Estimated by a model fitted to DFT

P63/mmc PdTe(0001) on P4/nmm Ba2OTe(001) by estimated r²SCAN+rVV10 (remark: this method failed a lab check: work of separation) -> ideal work of separation (W_sep) 0.88 J m-2
PtCoO2(01-12) [R-3m]/CoSi2(110) [Fm-3m] by estimated r²SCAN+rVV10 -> ideal work of separation (W_sep) 2.72 J m-2
NbAu2(10-11) [P6/mmm]/V5Si3(101) [I4/mcm] by estimated r²SCAN+rVV10 -> ideal work of separation (W_sep) 3.52 J m-2
Na(110) coating on monoclinic tungsten trioxide-structured WO3(001) by estimated r²SCAN+rVV10 (remark: this method failed a lab check: a work of adhesion's change between two substrates) -> separation work 1.83 J m-2
P6/mmm TiB2(0001) on Im-3m Cs(110) by estimated r²SCAN+rVV10 -> ideal work of separation (W_sep) 1.35 J m-2
PrHg(111) [Pm-3m]/Ti2AlC(0001) [P6_3/mmc] by estimated r²SCAN+rVV10 -> ideal work of separation (W_sep) 2.71 J m-2
NiSb2(010) [Pnnm]/TaN(100) [Fm-3m] by estimated r²SCAN+rVV10 -> ideal work of separation (W_sep) 1.4 J m-2
Mo5Ge3(110) [I4/mcm]/Al(110) [Fm-3m] by estimated r²SCAN+rVV10 -> ideal work of separation (W_sep) 3.05 J m-2